Values estimated by a neural network for possibly hypothetical materials:

* Sm4ScAg (I-4m2): ML-DFT-r2SCAN incompressibility 42.9 GPa
* K3NpF7 (Cm): ML-DFT-HSE06 predicted band gap 4.26 eV
* RbUH16C16I2Br10 (P-1): ML-r2SCAN+rVV10 me* 19.1 m₀
* amorphous As87La13 oxide: ML-DFT-r2SCAN (remark: a learned potential made the glass) energy of formation -2.02 eV per atom
* NbPbSb (Fmmm): ML-DFT-r2SCAN incompressibility 100 GPa
* As2SeO8 (C2/m), temperature: 300: ML-r2SCAN+rVV10 κL (avg., isotopically pure, 300 K, r2SCAN-BTE) 15.2 W/m·K
* NaCaBe2(BS3)2F (Cc): ML-DD-RSH-CAM predicted band gap 5.04 eV
* β-Al0.75Ga1.25O3/β-Al1.25Ga0.75O3 heterojunction grown on β-Al1.5In0.25Ga0.25O3(001): an ML model of a dielectric-dependent hybrid with spin–orbit coupling (remark: this method failed a lab check) ΔEc (second layer relative to the first layer) 0.49 eV
* Sr2ZrSnGe2O10 (P-1): ML-DFT-r2SCAN (remark: without LO-TO splitting) maximum zone-center phonon frequency (no LO-TO splitting) 837 cm^-1
* (11-20) Ag3WAsSe3 surface (R3m), from the bulk band edges: ML-r2SCAN+rVV10 ionisation energy 4.54 eV
* YNb3O6 (P-62m): ML-DFT-HSE06 clamped-ion dielectric permittivity ε(∞) 8.0
* C12H22O6Zn (P-1): ML-DFT-HSE06 predicted band gap 5.66 eV
* Er2OTe2 (P-1), at 300 K: ML-DFT-r2SCAN isotopically pure κph 2.28 W/m·K
* LiNpBr6 (C2/m): ML-DFT-HSE06 predicted band gap 1.64 eV
* cubic LiBr(100) grown on cubic CaS(100), fit 2: ML-r2SCAN+rVV10 with HSE06 band edges ΔEv (film relative to the substrate) -1.20 eV
* Rb6MgCl8 (I4/mmm): ML-DFT-r2SCAN electronic contribution to the dielectric constant from r2SCAN 2.25
* Sc3NbNiP2Pd3 (P1), (Ni_Nb + Nb_Ni) defect complex, charge: 0: ML-DFT-r2SCAN close anti-site pair energy 1.54 eV
* La6Au2N (P2_1/c): ML-DFT-r2SCAN formation enthalpy -0.77 eV per atom
* (100) CsTlZrTe2Se surface (P2_1/c): ML-DFT-r2SCAN ionisation energy 4.18 eV
* film of orthorhombic Co2Si(001) on cubic GaAs(111)B, fit 2: ML-r2SCAN+rVV10 (remark: this method failed a lab check) interfacial work of separation 2.47 J/m²
* melt-quenched amorphous silicon niobium lanthanum oxide (Nb/(Si+Nb+La) = 0.3, La/(Si+Nb+La) = 0.05): ML-DFT-r2SCAN (remark: a learned potential made the glass) static relative permittivity εr 7.42
* film of fcc Co(100) on tetragonal AlInAs2(001) [zincblende (100)]: ML-r2SCAN+rVV10 (remark: this method failed a lab check) interfacial work of separation 1.89 J/m²
* Si(111)–VRh interface: ML-r2SCAN with HSE06 band edges (remark: this method failed a lab check) Schottky barrier Φn 0.54 eV
* Hg2P2O7·2H2O (P-1), Co_Hg center: ML-r2SCAN with HSE06 band edges (remark: further charges may be stable) transition level ε(0/−) measured from the VBM 3.85 eV
* a-Zr-Ti-Pd-Mg (27 at.% Ti, 25 at.% Pd and 15 at.% Mg, balance Zr): ML-DFT-r2SCAN (remark: a learned potential made the glass) formation energy E_f -0.22 eV per atom
* amorphous SiO2/HfO2 with an oxide layer of 75% Zr and 25% Sn: ML-DFT-r2SCAN (remark: a learned potential made the glass; this method failed a lab check; the HfO2 is largely crystalline) ΔVT -0.140 V
* Sc6ON5 (C2/m): ML-DFT-HSE06 predicted band gap 0.00 eV
* Y2CuGa6 (C2/m): ML-DFT-r2SCAN Drude plasma frequency 4.30 eV
* Cs2MoBrI5 (I4mm): ML-r2SCAN+U+rVV10 formation enthalpy -1.06 eV per atom
* melt-quenched amorphous GeAlScYON (15.4 at.% Ge, 12.4 at.% Al, 6.8 at.% Sc, 3 at.% Y, 58.6 at.% O and 3.7 at.% N): ML-DFT-r2SCAN (remark: a learned potential made the glass) energy of formation -2.71 eV per atom
* Pd2TiMg (Ia-3): ML-DFT-r2SCAN resistivity ρ at 300 K 38.3 μΩ-cm
* melt-quenched amorphous As-Se-S (42 at.% Se and 5 at.% S, balance As): ML-DFT-HSE06 (remark: a learned potential made the glass) predicted bandgap without tail states 2.08 eV